# Predictions of a model fitted to DFT for known or invented materials (not first-principles results)

With ML-DFT-r2SCAN, we obtain for In9P2NO21 (P21) a hole polaron mass of 17.3 m_e. With ML-DFT-r2SCAN, we obtain for tetragonal CaGe₂P₂ (P4₂mc, No. 105) a hole polaron mass of 0.278 m_e. With ML-r2SCAN+rVV10 and r2SCAN, we obtain for monoclinic ordered Ba₀.₃₇₅Sr₀.₁₂₅Ca₀.₅Te₀.₅Se₀.₅ (P2₁/c, No. 14) a hole polaron mass of 0.77 m_e. Calculations on rhombohedral BiEr₃S₆ (R3̄, No. 148) with ML-DFT-r2SCAN yield a hole polaron mass of 1.42 m_e. With ML-r2SCAN+rVV10 and r2SCAN, we obtain for In7S10 (R32) a hole polaron mass of 7.2 m_e. With ML-DFT-r2SCAN, we obtain for rhombohedral SbMgO₃ (R3, No. 146) a hole polaron mass of 8.3 m_e. With ML-DFT-r2SCAN, we obtain for monoclinic Y₅In₉Mo₃N₁₈ (P2₁/c, No. 14) a hole polaron mass of 1.85 m_e. Calculations on monoclinic Am₃Tl₂Br₅O₅ (P2/c, No. 13) with ML-DFT-r2SCAN yield a hole polaron mass of 4.6 m_e. With ML-r2SCAN+rVV10 and r2SCAN, we obtain for hexagonal Na₂Ga₂Te₃ (P6/mmm, No. 191) a hole polaron mass of 0.52 m_e. With ML-DFT-r2SCAN, we obtain for orthorhombic La₂SeS₂ (Immm, No. 71) a hole polaron mass of 1.63 m_e. Calculations on triclinic Sr₂LuPaO₆ (P1, No. 1) with ML-DFT-r2SCAN yield a hole polaron mass of 6.4 m_e. With ML-DFT-r2SCAN, we obtain for ScCuSeS (P3m1) a hole polaron mass of 0.57 m_e.